| compound | symmetry | system | functional | remark | result |
|---|---|---|---|---|---|
| sodium trifluoroberyllate | Pnma | 300 K | ML-r²SCAN | - | monoisotopic lattice thermal conductivity 1.9 W m⁻¹ K⁻¹ |
| (0 1 0)-oriented SbP2O7 surface | Pna21 | - | ML-r²SCAN | - | ionization energy 8.6 eV |
| Co6Tc3Ni4Pd | R3m | - | ML-r2SCAN, quasi-harmonic to first order | - | average linear CTE at 300 K (r2SCAN) 11 ppm/°C |
| Pd(111)/CdF2(111) (fluorite type) | - | - | ML-r2SCAN+rVV10 | this method failed a lab check | work of separation 0.8 J/m^2 |
| TmNiSb(110) [F-43m] on top of CuInS2(101) [I-42d] | - | - | ML-r2SCAN+rVV10 with HSE06 band edges | 4f levels left out | valence band lineup (TmNiSb measured from CuInS2) 0.7 eV |
| CsW(SO4)2 | P-3 | - | ML-r2SCAN+U | without LO-TO splitting | highest optical phonon frequency at Γ 1259 cm-1 |
| Ca2N on 3C-SiC(110) | - | - | ML-r2SCAN with HSE06 band edges | this method failed a lab check | barrier height Φ_Bn 0.8 eV |
| NiAl(110)/ScPO4(100) (zircon type) | - | - | ML-r2SCAN+rVV10 | this method failed a lab check | work of separation 0.6 J/m^2 |
| ordered PtGa0.25Al0.75 | R3 | - | ML-r²SCAN | - | plasma frequency ω_p 2.8 eV |
| HfSnS3 | Pnma | (010) surface | ML-r2SCAN+rVV10 | - | ionization energy 5.4 eV |
| LiCoCl3 | P21/m | - | ML-HSE06 | - | predicted band gap 4.5 eV |
| (0 1 0)-oriented CsErBeTe3 surface | Cmcm | - | ML-r2SCAN+rVV10 | 4f levels left out | ionization energy 2.6 eV |